Estimates, from a fitted model

Columns: ML-estimated band-gap energy [electron-volts]; ML-estimated elastic modulus [gigapascals]; ML-estimated thermal conductivity [W/(m K)]; ML-estimated atomic volume [Å^3]; ML-estimated bulk modulus [GPa]
Ga0.5Sb1.5Te0.15: 0.56 64 1.7 29.0 42.3
Na$_{0.02}$Li$_{0.98}$TiCu$_{3}$S$_{4}$: 2.2 63 2.4 18.45 56
TlFeBr$_{3}$ (thallium iron bromide): 2.7 23 0.64 28.4 20.2
Li$_{2}$Mn$_{2}$HgO$_{6}$ (lithium manganese mercury oxide): 1.9 120 2.2 10.72 103
Cu2In2GeS6: 1.8 63 1.9 21.1 51
Sb$_{2}$Se$_{1.87}$S$_{1.13}$: 1.3 37 1.0 26.0 29.4
GeBi$_{4}$O$_{7}$: 2.9 90 1.2 15.27 76
BaCrCuS$_{3}$ (barium chromium copper sulfide): 1.2 80 0.9 20.3 59
MnO$_{2}$(SN)$_{2}$: 2.7 36 3.0 16.04 25.3
SrLi$_{2}$GeSe$_{4}$: 2.5 45 1.5 23.9 35.9
BHS: 4.5 32 9 14.11 16.9
EuPbSnS$_{4}$ (europium lead tin sulfide): 1.6 52 0.8 25.6 39.1
MgCr2Se4 [Fd-3m]: 1.4 71 3.3 21.6 74
NbBiIr$_{2}$O$_{8}$ (niobium bismuth iridium oxide): 1.1 200 4.1 12.05 205
Zn3Fe2O7: 1.5 150 4.2 10.39 174
Rb0.89Cs0.11Ga7Te11: 1.3 36 1.0 32.7 24.9
Cd$_{4}$Ag$_{4}$Hg$_{2}$Ge$_{3}$S$_{14}$: 2.0 49 0.54 23.1 54
KBiS$_{1.94}$Se$_{0.06}$: 1.3 54 0.8 27.4 38.4
KYSnS$_{4}$ (potassium yttrium tin sulfide): 2.5 37 1.5 27.0 28.4
EuHg0.3Pb0.7SnS4: 1.7 50 0.66 25.2 40.4
Li$_{0.9}$Cu$_{0.1}$LuSe$_{2}$ (lithium copper lutetium selenide): 2.2 73 1.6 22.1 48.9
K$_{1.98}$Li$_{0.02}$Dy$_{2}$Ti$_{3}$O$_{10}$: 3.4 180 1.9 12.67 136
Ag$_{11}$AsSe$_{8}$: 0.8 31 0.22 22.2 46.5
Yb$_{4}$Mg$_{6}$Si$_{3}$Se$_{12}$S$_{6}$: 2.1 63 1.5 23.0 51
Hg(ScS$_{2}$)$_{2}$: 1.7 70 2.1 21.9 83
Fe0.98Bi0.02CuO2: 1.3 120 6.3 11.44 151
YBa$_{1.9}$Sr$_{0.1}$Cu$_{3}$O$_{6.1}$: 1.2 130 4.2 14.38 95
CsTiAg$_{3}$Te$_{4}$ (cesium titanium silver telluride) [P$\bar{4}$3m]: 1.4 22 0.52 33.3 20.5
Cu$_{0.42}$Bi$_{1.7}$Sb$_{0.3}$Se$_{3}$: 0.60 43 0.61 27.2 41.3
TbCu2.3Ag0.7Te3: 0.45 58 0.75 24.1 52
AsBiS$_{3}$: 1.5 41 0.76 23.6 30.9
Nd$_{2}$MnIn$_{2}$P$_{2}$O$_{13}$: 2.7 130 2.6 12.69 124